Surrogate-model predictions

According to ML-estimated r2SCAN+rVV10, TmTl(111) grown on MnPS3(001) (remark: this method failed a lab check: work of separation) has an interface separation energy of 1.43 J/m2.